Estimates, from a fitted model

# ML-estimated bandgap [eV]
CsAgSe 1.72
In0.14Ga0.86As0.6P0.4 1.74
Cu0.77Pt0.23O (#131) 1.24
La4CrSbS9 1.40
Cs4BiP3Se7 1.51
KNa2PS4 3.75
CsErCd0.04Mg0.96S3 3.57
BaAl2Bi2S7 1.97
Sn2SbS1.64Se0.36I3 1.56
KNa0.16W1.84O6 3.40
bismuth selenochloride (#62) 1.56
NaV2Br3O13 2.46
Na1.84K0.16SO4 (#70) 7.18
Sb0.6As0.4P4HO12 4.99
Ga1.8Cu0.07Se2.93 2.01
Zn0.14Ga0.86Sb0.95Te0.05 0.75